## Ag2FeGaSe2O2 (P2_1/c, #14)
ML-r²SCAN+U results
formation energy: -0.82 eV per atom

## monolayer bismuth oxyiodide in contact with silver(110)
ML-r²SCAN+rVV10 with HSE06 band edges results
remark: this method failed a lab check
electron barrier: -0.61 eV

## V3GaO9 (C2/c, #15), substitutional molybdenum on the vanadium site, at the chemical potential limit most favorable to the defect
ML-r²SCAN with HSE06 band edges results
remark: further charges may be stable
formation energy with Fermi level in mid gap: -0.52 eV

## Ta3KO8 (C2/c, #15), potassium vacancy diffusion, ion charge: 1, path: the easiest
ML-r²SCAN on a learned potential's paths results
migration barrier: 1.49 eV